crystal & functional & remark & W$_{sep}$ [J/m²] \\
\hline
I-42d CuAlS2(101) on F-43m ZnSe(110) & ML-r2SCAN+rVV10 & this method failed a lab check & 0.60 \\
TaN(10$\bar{1}$0) (P$\bar{6}$2m) deposited on TiO$_2$(101) (P4$_2$/mnm) & ML-r2SCAN+rVV10 & this method failed a lab check & 3.17 \\
corundum-type Mg$_4$Nb$_2$O$_9$(0001) deposited on hexagonal WSe$_2$(0001), coincidence cell 2 & ML-r2SCAN+rVV10 & this method failed a lab check & 0.43 \\
cubic SrTiO$_3$(100) deposited on tetragonal ZnF$_2$(100) & ML-r2SCAN+rVV10 & this method failed a lab check & 1.18 \\
Pca21 HfO2(210) on F-43m AlAs(110) & ML-r2SCAN+rVV10 & this method failed a lab check & 1.37 \\
F-43m SiC(110) on Pnma LaBO3(100), fit 2 & ML-r2SCAN+rVV10 & this method failed a lab check & 2.07 \\
cubic KBr(110) deposited on tetragonal ZnF$_2$(110) & ML-r2SCAN+rVV10 & this method failed a lab check & 0.55 \\
cubic CaSe(100) deposited on tetragonal Bi$_2$O$_2$Se(103) & ML-r2SCAN+rVV10 & this method failed a lab check & 0.78 \\
tetragonal MoSi$_2$(101) deposited on tetragonal Hf$_3$Ge$_2$(100) & ML-r2SCAN+rVV10 & this method failed a lab check & 3.39 \\
monoclinic HfO$_2$(11$\bar{1}$) deposited on orthorhombic Bi$_2$GeO$_5$(110) & ML-r2SCAN+rVV10 & this method failed a lab check & 1.21 \\
hexagonal WN(0001) deposited on orthorhombic PtGeSe(010) & ML-r2SCAN+rVV10 & this method failed a lab check & 3.09 \\
orthorhombic Nb$_2$B$_3$(010) deposited on cubic LaH$_2$(110) & ML-r2SCAN+rVV10 & this method failed a lab check & 2.22 \\